Surrogate-model predictions

With ML-estimated r2SCAN+rVV10, we obtain for P6/mmm YSi₂(101̄1) on Fd3̄m LaMg₂(111) an ideal work of separation (W_sep) of 1.97 J/m2.

Calculations on P2₁/m HfTe₃(001) on Cmcm Zr₃AlN(001) with ML-estimated r2SCAN+rVV10 yield an ideal work of separation (W_sep) of 1.99 J/m2.

With ML-estimated r2SCAN+rVV10, we obtain for I4/mcm Hf₂Ge(101) on Immm V₃B₄(001) an ideal work of separation (W_sep) of 4.21 J/m2.

With ML-estimated r2SCAN+rVV10, we obtain for P6₃mc BeO(101̄0) on Pnma GeS(100) an ideal work of separation (W_sep) of 0.49 J/m2.

Calculations on P-6m2 TaN(10-11) on R-3m RbSmSe2(0001) with ML-estimated r2SCAN+rVV10 (remark: this method failed a lab check: work of separation) yield an ideal work of separation (W_sep) of 0.4 J/m2.

With ML-estimated r2SCAN+rVV10, we obtain for Cmcm V₂B₃(111) on P4₂/ncm AuBr(001) (remark: this method failed a lab check: work of separation) an ideal work of separation (W_sep) of 0.64 J/m2.

Calculations on Fm3̄m KCl(100) on I4/mcm KN₃(001) with ML-estimated r2SCAN+rVV10 yield an ideal work of separation (W_sep) of 0.26 J/m2.

Calculations on P6₄22 TaSi₂(0001) on P4̄m2 AlGaAs₂(100) [zincblende (110)] with ML-estimated r2SCAN+rVV10 (remark: this method failed a lab check: work of separation) yield an ideal work of separation (W_sep) of 1.7 J/m2.

With ML-estimated r2SCAN+rVV10, we obtain for Pm-3m VIr3(110) on Pnma Bi2S3(100) (remark: this method failed a lab check: work of separation) an ideal work of separation (W_sep) of 2.27 J/m2.

With ML-estimated r2SCAN+rVV10, we obtain for Pnma ZrPtGe(100) on Pm-3n Nb3Au(110) an ideal work of separation (W_sep) of 4.36 J/m2.

With ML-estimated r2SCAN+rVV10, we obtain for P6₃/mmc InGaO₃(0001) on Pnma AlO₂H(100) an ideal work of separation (W_sep) of 0.66 J/m2.

Calculations on V(110) on Li2O(110) (antifluorite structure) with ML-estimated r2SCAN+rVV10 (remark: this method failed a lab check: a work of adhesion's change between two substrates) yield a separation work of 1.59 J/m2.